Predictions of a model fitted to DFT for real and hypothetical materials

Al$_{4}$SbAsP$_{2}$ in Pc by ML-HSE06 => estimated VBM–CBM gap 1.9 eV
Sr$_{2}$AgAu$_{4}$Sb$_{3}$ in P$\bar{4}$m2 by ML-HSE06 => estimated VBM–CBM gap 0.0 eV
HgAlO$_{4}$·H$_{2}$O in C2/c by ML-HSE06 => estimated VBM–CBM gap 2.9 eV
AcGa2Cu3Sn3S12 in P-1 by ML-HSE06 => estimated VBM–CBM gap 1.7 eV
BaAsB6 in Cmce by ML-HSE06 => estimated VBM–CBM gap 1.7 eV
MnGa$_{2}$SnN$_{4}$ in I$\bar{4}$2m by ML-HSE06 => estimated VBM–CBM gap 1.3 eV
FePd$_{2}$Au$_{6}$ in P2$_{1}$/c by ML-GW (G0W0@HSE06) => estimated VBM–CBM gap 0.3 eV
GaSiPTe2 in Cc by ML-HSE06 => estimated VBM–CBM gap 1.0 eV
NiAg$_{5}$MoAu$_{6}$ in C2/m by ML-HSE06 => estimated VBM–CBM gap 0.0 eV
Rh$_{2}$Ge$_{3}$O$_{3}$ in R$\bar{3}$ by ML-G0W0 with spin-orbit coupling => estimated VBM–CBM gap 1.2 eV
Cs$_{2}$Na$_{4}$Hg$_{2}$O$_{5}$ in P4$_{2}$/mnm by ML-HSE06 => estimated VBM–CBM gap 3.0 eV
La3Y2Sc3Se12 in Cmc21 by ML-HSE06 => estimated VBM–CBM gap 1.6 eV
C$_{22}$H$_{20}$B$_{2}$F$_{8}$N$_{4}$ in P$\bar{1}$ by ML-HSE06 => estimated VBM–CBM gap 2.5 eV
CuInGe$_{2}$P$_{4}$ in P2$_{1}$2$_{1}$2$_{1}$ by ML-HSE06 => estimated VBM–CBM gap 1.3 eV
Mo$_{8}$O$_{13}$ in P1 by ML-HSE06 => estimated VBM–CBM gap 0.8 eV
Sr$_{2}$RuGaN in P4/mmm by ML-HSE06 => estimated VBM–CBM gap 0.0 eV
TiAl4GeAs2Se9 in Fmm2 by ML-HSE06 => estimated VBM–CBM gap 1.2 eV
monoclinic Sr$_{2}$ScSbO$_{6}$ by ML-HSE06 => estimated VBM–CBM gap 5.8 eV
Cs3Cu2SbTe3 in C2 by ML-HSE06+D3 => estimated VBM–CBM gap 1.5 eV
LiUO2(PO4) in P-1 by ML-DD-r2SCANH with spin-orbit coupling => estimated VBM–CBM gap 6.2 eV
Hf3Pt2CuIn2Sb in I-4m2 by ML-HSE06 => estimated VBM–CBM gap 0.6 eV
Ag16Mg7MnPb8O32 in I-4 by ML-G0W0 with spin-orbit coupling => estimated VBM–CBM gap 0.5 eV
BaTiSiO$_{5}$ in P312 by ML-DD-r2SCANH with spin-orbit coupling => estimated VBM–CBM gap 5.6 eV
Ba2Ca4Zn2CdTe3O18 in P-1 by ML-HSE06 => estimated VBM–CBM gap 3.7 eV